Surrogate-model predictions

ML-DFT (r2SCAN) gives interstitial carbon (C_i) diffusion in θ-Al2O3 (space group C2/m) (+2 charge state) a migration barrier of 1.33 eV.

surrogate hybrid DFT (HSE06) gives a scandium-on-gallium substitution adjacent to a phosphorus-on-oxygen substitution in beta-Ga2O3 a binding energy of the complex for Fermi level at the host's own trapped hole's level (positive if bound) of -0.1 eV.

estimated hybrid DFT (HSE06) gives a chlorine-on-nitrogen substitution adjacent to an arsenic-on-nitrogen substitution in w-AlN (remark: shallow levels aren't counted) a charge-state transition level (3+/2+) referenced to the VBM of 0.48 eV.

estimated hybrid DFT (HSE06) predicts that Zr on Hf's site next to interstitial vanadium (V, which isn't a vacancy) in monoclinic HfO2 (space group P21/c) (remark: shallow levels aren't counted) has a charge-state transition level (2+/+) under the CBM of 2.44 eV.

estimated DFT (r2SCAN) predicts that interstitial titanium (Ti_i) diffusion in zincblende BAs (space group F-43m) (+2 charge state) has a migration barrier of 2.65 eV.

surrogate hybrid DFT (HSE06) gives interstitial Co next to interstitial Cu in rutile GeO2 (space group P42/mnm) a binding energy of the complex for Co_i[2+] + Cu_i[+] ⇌ (Co_i-Cu_i)[3+] (positive if bound) of -0.29 eV.

surrogate hybrid DFT (HSE06) predicts that C on Zr's site next to interstitial C in monoclinic ZrO2 (space group P21/c) has a binding energy of the complex for C_Zr[0] + C_i[0] ⇌ (C_Zr-C_i)[0] (positive if bound) of 3.44 eV.

surrogate hybrid DFT (HSE06) predicts that Zn on O's site next to interstitial Cl in wurtzite ZnO (space group P63mc) (remark: shallow levels aren't counted) has a charge-state transition level (2+/+) referenced to the VBM of 1.32 eV.

surrogate DFT (r2SCAN) gives Br migration by the vacancy mechanism in Ru (space group P63/mmc) (hcp, on Ru's site, paired with a vacancy of Ru) a migration barrier of 1.94 eV.

estimated DFT (r2SCAN) predicts that interstitial palladium (Pd_i) diffusion in zincblende ZnS (space group F-43m) (neutral) has a migration barrier of 0.58 eV.

surrogate hybrid DFT (HSE06) gives a platinum substitutional adjacent to an iodine substitutional in c-Si a binding energy of the complex for I_Si[+] + Pt_Si[0] ⇌ (I_Si-Pt_Si)[+] (positive if bound) of 1.64 eV.

estimated hybrid DFT (HSE06) predicts that vanadium at an interstitial site adjacent to a molybdenum-on-yttrium substitution in bixbyite Y2O3 (remark: shallow levels aren't counted) has a charge-state transition level (+/0) referenced to the VBM of 4.25 eV.

surrogate hybrid DFT (HSE06) predicts that carbon at an interstitial site adjacent to a tellurium-on-oxygen substitution in Cu2O (space group Pn-3m) has a binding energy of the complex for neutral pair from neutral constituents (positive if bound) of 0.74 eV.

ML-predicted DFT (r2SCAN) predicts that interstitial tellurium (Te_i) diffusion in bulk 2H-WS2 (space group P6_3/mmc) (neutral) has a migration barrier of 0.94 eV.

surrogate DFT (r2SCAN) gives interstitial germanium (Ge_i) diffusion in zincblende ZnSe (space group F-43m) (neutral) a migration barrier of 0.64 eV.

ML-estimated hybrid DFT (HSE06) predicts that a native oxygen interstitial adjacent to a lanthanum-on-zirconium substitution in HfZrO4 (space group Pc) (alloy with ordered site occupancy) has a binding energy of the complex for neutral pair from neutral constituents (positive if bound) of 0.8 eV.

surrogate hybrid DFT (HSE06) predicts that a titanium-on-boron substitution adjacent to antisite boron on the nitrogen sublattice in h-BN has a binding energy of the complex for B_N[0] + Ti_B[+] ⇌ (B_N-Ti_B)[+] (positive if bound) of 0.79 eV.

ML-hybrid DFT (HSE06) predicts that a potassium-on-lanthanum substitution adjacent to a silver-on-lanthanum substitution in hexagonal La2O3 (space group P-3m1) has a binding energy of the complex for Ag_La[−] + K_La[0] ⇌ (Ag_La-K_La)[−] (positive if bound) of 1.01 eV.

ML-predicted hybrid DFT (HSE06) gives interstitial Be next to interstitial Na in wurtzite GaN (space group P63mc) a binding energy of the complex for Be_i[2+] + Na_i[+] ⇌ (Be_i-Na_i)[3+] (positive if bound) of -0.75 eV.

ML-hybrid DFT (HSE06) gives a gold-on-silicon substitution adjacent to a silver-on-carbon substitution in 3C-SiC (space group F-43m) a binding energy of the complex for Ag_C[−] + Au_Si[−] ⇌ (Ag_C-Au_Si)[2−] (positive if bound) of 1.89 eV.

estimated hybrid DFT (HSE06) gives a vacancy of Ge next to interstitial Mn in zinc-blende SiGe (space group F-43m) (an ordered alloy) a binding energy of the complex for V_Ge[2−] + Mn_i[0] ⇌ (V_Ge-Mn_i)[2−] (positive if bound) of 2.7 eV.

surrogate hybrid DFT (HSE06) gives nickel at an interstitial site adjacent to a molybdenum-on-indium substitution in bixbyite In2O3 (space group Ia-3) a binding energy of the complex for Fermi level at the conduction band minimum (positive if bound) of 0.28 eV.

estimated hybrid DFT (HSE06) gives a nitrogen-on-oxygen substitution adjacent to a beryllium-on-zinc substitution in InGaZnO4 (space group P2/m) (alloy with ordered site occupancy) a binding energy of the complex for neutral pair from neutral constituents (positive if bound) of -0.01 eV.

surrogate hybrid DFT (HSE06) predicts that a titanium-on-gallium substitution adjacent to a niobium-on-gallium substitution in cubic GaAs (remark: shallow levels aren't counted) has a charge-state transition level (+/0) referenced to the VBM of 0.77 eV.